Neural-network predictions for possibly hypothetical materials.

Task: estimate the ML-DFT (r2SCAN) result for Cd1 N2 Zr1 [P63mc].
Answer: K 172 GPa

Q: What does ML-DFT (r2SCAN) give for Al3 Ir5 [Cmmm]?
A: The elastic constant C13 is 211 GPa.